| crystal | space group | theory | reflectance (650 nm) [%] |
|---|---|---|---|
| Y2FeCo3Si4 | #2 | ML-r2SCAN meta-GGA | 46.8 |